{"compound": "Co-Ni-Al-Ru compound CoNi₂AlRu", "space_group": "P2₁/m", "method": "ML-r2SCAN", "lowest plasma frequency [eV]": 2.93}
{"compound": "Ba3InAlSi2", "space_group": "Imm2", "method": "ML-r2SCAN", "lowest plasma frequency [eV]": 0.61}
{"compound": "Pd-In-Mg compound PdIn₈Mg₆", "space_group": "R3̄", "method": "ML-r2SCAN", "lowest plasma frequency [eV]": 5.01}
{"compound": "YIr₂GaSi (yttrium iridium gallium silicide)", "space_group": "P4/nmm", "method": "ML-r2SCAN", "lowest plasma frequency [eV]": 3.73}
{"compound": "HfTh3Zr2Ga6Pt12", "space_group": "P4/mmm", "method": "ML-r2SCAN", "lowest plasma frequency [eV]": 2.11}
{"compound": "YGaSiRuRh", "space_group": "P-3m1", "method": "ML-r2SCAN", "lowest plasma frequency [eV]": 3.42}
{"compound": "Sr2Pd4S3Al", "space_group": "Pca21", "method": "ML-r2SCAN", "lowest plasma frequency [eV]": 1.26}
{"compound": "Zr-Mn-Ga compound Zr₂MnGa", "space_group": "P4/mmm", "method": "ML-r2SCAN", "lowest plasma frequency [eV]": 2.04}
{"compound": "Bi₂GaSe₄ (bismuth gallium selenide)", "space_group": "R3̄m", "method": "ML-r²SCAN+rVV10", "lowest plasma frequency [eV]": 2.33}
{"compound": "ordered Ba₀.₅Ca₂.₅Zn", "space_group": "Immm", "method": "ML-r2SCAN", "lowest plasma frequency [eV]": 2.15}
{"compound": "Ti5VW6", "space_group": "Immm", "method": "ML-r2SCAN", "lowest plasma frequency [eV]": 5.01}
{"compound": "Ti-V-Ru compound Ti₅VRu₆", "space_group": "Immm", "method": "ML-r2SCAN", "lowest plasma frequency [eV]": 3.67}
{"compound": "Mn₂BGa₈", "space_group": "P4/mmm", "method": "ML-r2SCAN", "lowest plasma frequency [eV]": 3.49}
{"compound": "Mo₂SiO₇", "space_group": "P1", "method": "ML-r²SCAN+rVV10", "lowest plasma frequency [eV]": 0.30}
{"compound": "Sc-Ni-Ir-Au compound Sc₅NiIr₃Au", "space_group": "P4/mmm", "method": "ML-r2SCAN", "lowest plasma frequency [eV]": 4.08}
{"compound": "Fe-Pt-Al compound Fe₂Pt₃Al", "space_group": "Cmmm", "method": "ML-r2SCAN", "lowest plasma frequency [eV]": 4.54}